BaLa7Al14Au in P6/mmm by ML-DFT-r2SCAN => ε2^inter(0.75 eV) 41.0